Approximate values: calculated results with some random noise added.

If you need the (+/0) donor level above the valence band for the N_O-P_Si associate in zircon (ZrSiO4), approximate PBE0 gives about 2.13 eV.
Approximate r²SCAN | a V_Zn center in ZnSe | (0/-) acceptor level above the valence band | about -0.3 eV
Modelling Mg on Hf's site next to Mg on Hf's site in HfZrO4 (Pc, an ordered alloy) (remark: the host may rearrange around Mg_Hf–Mg_Hf(-2); Mg_Hf–Mg_Hf(-4) can rearrange into a lower defect; Mg_Hf–Mg_Hf(-4) may not be converged) with approximate PBE0, one finds that the (2-/4-) transition level above the valence band is about 2.50 eV.
For the B_Si-B_Si associate in sinoite (Si2N2O), the (-/2-) double acceptor level above the valence band expected from approximate r²SCAN is about 1.99 eV.
At the approximate PBE0 level, the (2+/+) double donor level above the valence band for the Y_Zr-V_O associate in HfZrO4 (Pc, ordered alloy) is 0.86 eV.
Here the (3+/2+) triple donor level above the valence band for Mg on Hf's site next to N on O's site in monoclinic HfO2 (P21/c) (remark: Mg_Hf–N_O(+3) has rearranged away from the named sites) is given by approximate PBE0 as 1.53 eV.
